Machine-learning estimates

ML-DFT (r2SCAN) run on Ta6Zn3OsRu9Pt2 (space group P-3m1) finished: ΔE_f = -0.47 eV per atom
ML-DFT (r2SCAN) run on Zn2Zr5N4 (space group P-3m1) finished: ΔE_f = -1.42 eV per atom
ML-r2SCAN+U run on Sm2YTiO6 (space group P31m) finished: ΔE_f = -3.68 eV per atom
ML-DFT (r2SCAN) run on Ba12CaBe2In15Pt2 (space group P1) finished: ΔE_f = -0.55 eV per atom